# Predictions of a model fitted to DFT for known or invented materials (not calculations)

With ML-r²SCAN, we obtain for the (100) BeSiN2 surface (Pna2_1, #33) (from the bulk band edges) a VBM depth below vacuum of 6.96 eV.